Rough figures, taken from calculations and perturbed at random

monoclinic zirconia, Ca_Zr-Ti_Zr
functional: approximate HSE06 hybrid DFT
remark: the host may rearrange around Ca_Zr–Ti_Zr(+1); a lower state of Ca_Zr–Ti_Zr(+1) may be missing; the host may rearrange around Ca_Zr–Ti_Zr(0)
(1+/0) level relative to the valence band maximum: 0.63 eV